# Values estimated by a neural network (not simulated directly)

Crystal; Space group; Theory; Result
defect chalcopyrite In₂ZnSe₄; -; ML-r²SCAN+rVV10 and r²SCAN; absolute value of the hydrostatic piezoelectric charge coefficient 0.01 pC/N
Cs6Ag2In; Fmmm; ML-r²SCAN+rVV10; speed of sound (transverse waves) 1.050 km s⁻¹
CrErS₃; Pnma; ML-r²SCAN; vibrational Helmholtz energy A_vib at 200 K 23.5 meV/atom
Gd5In3Cl12; R-3c; ML-r²SCAN; r2SCAN Eg w/o SOC 0.99 eV